Machine-learning estimates, not calculations

compound; symmetry; system; method; result
4H-SiC; -; Y at a site normally held by Si immediately neighbouring Mg occupying one Si site; ML-HSE06; energy released by the reaction Mg_Si(-1) + Y_Si(-1) → Mg_Si–Y_Si(-2) -0.06 eV
alpha-quartz GeO2; P3121; Mg_Ge substitutional defect directly beside a single P atom replacing Ge; ML-predicted HSE06; complex binding energy, Mg_Ge(0) + P_Ge(+1) → Mg_Ge–P_Ge(+1) 0.92 eV
Si2N2O; Cmc21; interstitial Li and Zr on the Si sublattice on neighbouring sites; estimated HSE06; binding energy (Fermi level at the valence band's top) 0.35 eV
diamond cubic Si; Fd-3m; interstitial Cl next to interstitial vanadium (V, which isn't a vacancy); surrogate HSE06; pairing energy (neutral defects, energy released on pairing) 1.41 eV
α-quartz SiO2; -; nearest-neighbor pair of interstitial lithium and a Se_O substitution; estimated HSE06; Fermi-level-dependent binding energy at mid-gap -0.01 eV
zinc-blende InP; -; Hf-on-In substitution directly beside substitutional Ga on the P site; surrogate HSE06; binding energy at E_F = mid-gap 0.46 eV
In0.5Ga0.5As, with In and Ga in alternate (001) planes (the real alloy is mostly random); -; vacancy on the Ga sublattice directly beside one Sn atom in place of a host Ga atom; ML-predicted HSE06; neutral-state association energy 0.93 eV
α-Al2O3; -; O occupying one Al site as a nearest neighbour of the O monovacancy; ML-estimated HSE06; binding energy of the complex formed via O_Al(-3) + v_O(0) → O_Al–v_O(-3) 2.08 eV
diamond-cubic Ge; -; Ag on Ge's site next to P on Ge's site; surrogate HSE06; binding energy evaluated at mid-gap 0.91 eV
CaF2; Fm-3m; C_F-Cr_i pair; surrogate HSE06; binding energy associated with C_F(+2) + Cr_i(+2) → C_F–Cr_i(+4) 0.09 eV
cubic diamond (C); -; defect pair of a substitutional aluminum impurity and a substitutional vanadium impurity; surrogate HSE06; pair binding energy for neutral pair from neutral constituents (positive = bound) 2.65 eV
wurtzite GaN; P63mc; B_Ga-Sr_Ga complex; ML-estimated HSE06; energy lowering upon pairing, B_Ga(0) + Sr_Ga(-1) → B_Ga–Sr_Ga(-1) 0.61 eV
m-ZrO2; -; Na on the Zr sublattice immediately neighbouring In substituting for Zr; ML-estimated HSE06; binding energy with pair and constituents neutral 1.4 eV
zinc-blende ZnSe; -; nearest-neighbor pair of an O atom at an interstitial site and a Zn vacancy; ML-estimated HSE06; fixed-charge binding energy for v_Zn(-1) + O_i(0) → v_Zn–O_i(-1) 0.74 eV
Hf0.5Zr0.5O2 in hafnia's polar orthorhombic form, with Hf and Zr in alternate (001) planes; -; Sb on the Zr site paired with Ta in place of one Hf atom; ML-predicted HSE06; binding energy (positive if they attract) (Sb_Zr(-1) + Ta_Hf(-3) → Sb_Zr–Ta_Hf(-4)) -0.04 eV
zinc-blende GaP; F-43m; Sb atom occupying a Ga site next to the P vacancy; surrogate HSE06; binding energy evaluated at the valence band's top 0.08 eV
rutile SnO2; -; interstitial C beside a Zn_Sn substitution; surrogate HSE06; binding energy of the pair in charge state +3 3.67 eV
HfO2; Pca21; Lu substituting for Hf and Fe on the Hf sublattice on neighbouring sites; ML-HSE06; binding energy of the -3 complex -0.25 eV
tetragonal SrTiO3; I4/mcm; single Sc atom replacing Ti adjacent to an interstitial Cr atom; ML-HSE06; energy gain upon Sc_Ti(-1) + Cr_i(+3) → Sc_Ti–Cr_i(+2) 0.21 eV
beta-Si3N4; P63/m; Sn-on-Si substitution as a nearest neighbour of Lu occupying one Si site; ML-HSE06; binding energy at E_F = the valence band's top 0.18 eV
MgO; Fm-3m; complex of P substituting for O and a Zr atom occupying a Mg site; ML-estimated HSE06; charge-conserving binding energy for P_O(-1) + Zr_Mg(0) → P_O–Zr_Mg(-1) 0.72 eV
cubic Sc2O3; -; N on the O site neighboring vanadium at an interstitial site; surrogate HSE06; binding energy Eb (N_O⁴⁺ + vanadium_i³⁺ → (N_O–vanadium_i)⁷⁺, positive means attraction) -2.32 eV
hexagonal La2O3; -; Na-on-La substitution directly beside the P_La substitutional defect; ML-estimated HSE06; binding energy of the pair in charge state -4 -0.12 eV
zinc-blende ZnTe; -; nearest-neighbour configuration of a single Cr interstitial and Mn on the Zn sublattice; ML-HSE06; neutral binding energy 0.45 eV